Estimated by a model fitted to DFT

Within estimated r2SCAN+rVV10, MgAu(100) with a ThSe(100) overlayer is found to have a work of separation of 1.6 J m⁻².
MgTe(10-10) with a Pt<sub>2</sub>Ge(10-10) overlayer was studied in estimated r2SCAN+rVV10 (remark: this method failed a lab check: work of separation), where its work of separation equals 1.2 J m⁻².
Within estimated r2SCAN+rVV10, Pt(110) with a Pt<sub>3</sub>Si(11-1) overlayer is found to have a work of separation of 3.8 J m⁻².
TiO<sub>2</sub>(001) (brookite structure) covered by CuPd(110) was studied in estimated r2SCAN+rVV10 (remark: this method failed a lab check: a work of adhesion's change between two substrates), where its work of separation equals 1.2 J m⁻².
GaN(10−10) (wurtzite type) covered by Sc(0001) was studied in estimated r2SCAN+rVV10 (remark: this method failed its lab check), where its work of separation equals 3.1 J m⁻².
TiB<sub>2</sub>(10-11) with a Cr<sub>3</sub>Si(110) overlayer was studied in estimated r2SCAN+rVV10, where its work of separation equals 4.7 J m⁻².
Within estimated r2SCAN+rVV10, Fm-3m Ca(111) on Fm-3m HfC(100) is found to have a work of separation of 1.7 J m⁻².
Within estimated r2SCAN+rVV10, IrSi(011) (MnP type) covered by NiAl(110) (remark: this method has passed no lab check, and failed one on pairs that react) is found to have a work of separation of 2.9 J m⁻².
Nb<sub>2</sub>Se<sub>3</sub>(10-1) with a BaAg<sub>5</sub>(11-21) overlayer was studied in estimated r2SCAN+rVV10, where its work of separation equals 1 J m⁻².
Within estimated r2SCAN+rVV10, ZnF<sub>2</sub>(100) with a HfRu(100) overlayer (remark: this method failed a lab check: work of separation) is found to have a work of separation of 3.1 J m⁻².
Fm-3m Pd(110) on P63/mmc ZrNi3(10-10) was studied in estimated r2SCAN+rVV10, where its work of separation equals 4.3 J m⁻².
Within estimated r2SCAN+rVV10, Ni<sub>2</sub>Ge(100) with an YRh<sub>2</sub>(110) overlayer is found to have a work of separation of 3.4 J m⁻².
Within estimated r2SCAN+rVV10, P21/m Pt6Si5(001) on R-3m Bi2Se3(0001) (remark: this method failed a lab check: work of separation) is found to have a work of separation of 0.8 J m⁻².
Within estimated r2SCAN+rVV10, Si<sub>3</sub>N<sub>4</sub>(0001) (β-silicon nitride structure) covered by Ce(001) (remark: this method failed its lab check) is found to have a work of separation of 2.8 J m⁻².
Within estimated r2SCAN+rVV10, Sr<sub>3</sub>V<sub>2</sub>O<sub>8</sub>(01-12) with a LaRu<sub>2</sub>(110) overlayer (remark: this method failed a lab check: work of separation) is found to have a work of separation of 1.5 J m⁻².
ThO<sub>2</sub>(110) with a tetragonal BaTiO<sub>3</sub>(110) overlayer was studied in estimated r2SCAN+rVV10, where its work of separation equals 1.5 J m⁻².